# A fitted model's guesses for possibly hypothetical materials

Ta5Nb4Au in P4/mmm was studied in ML-r2SCAN, where its daylight through a 10 nm film equals 28 %.
ErAgSb in P6$_{3}$/mmc, no. 194 was studied in ML-r2SCAN, where its daylight through a 10 nm film equals 21 %.
Within ML-r2SCAN, Mg$_{4}$Ir$_{2}$SnSi in P-6m2, no. 187 is found to have a daylight through a 10 nm film of 33 %.
Ba$_{2}$Ni$_{4}$InAs$_{3}$ in P-4m2, no. 115 was studied in ML-r2SCAN, where its daylight through a 10 nm film equals 45 %.
BaZnAgAl$_{2}$ in I-4m2, no. 119 was studied in ML-r2SCAN+rVV10, where its daylight through a 10 nm film equals 28 %.
Within ML-r2SCAN, Rh2Ag2Ga in Immm is found to have a daylight through a 10 nm film of 25 %.
Within ML-r2SCAN, CaAl2Si2 in P-3m1 is found to have a daylight through a 10 nm film of 25 %.
TaTiIn$_{2}$O$_{2}$ in Pmmn, no. 59 was studied in ML-r2SCAN, where its daylight through a 10 nm film equals 27 %.